Calculated results with some random noise added

Calculations on the H-F pair (H(i)–F(O)) in monoclinic hafnium oxide with approximate hybrid DFT (HSE06) yield a complex binding energy ((F(O)-H(i))[0] formed from F(O)[1+] + H(i)[1-], positive = bound) of 0.19 eV.
With approximate hybrid DFT (HSE06), we obtain for the vacancy-S pair (V(Si)–S(O)) in quartz (silica) (P3_221) (remark: the host may rearrange around v_Si(-2)) a complex binding energy ((S(O)-V(Si))[2-] formed from S(O)[0] + V(Si)[2-], positive = bound) of 4.36 eV.
Calculations on the Ni-Bi pair (Ni(i)–Bi(Si)) in silicon (Si) with approximate hybrid DFT (HSE06) yield a complex binding energy (EF at the VBM, positive = bound) of -0.19 eV.
Calculations on Sc on Al's site next to Ti on Al's site in wurtzite AlN (P63mc) with approximate hybrid DFT (HSE06) yield a complex binding energy ((Sc(Al)-Ti(Al))[1+] formed from Sc(Al)[0] + Ti(Al)[1+], positive = bound) of 0.42 eV.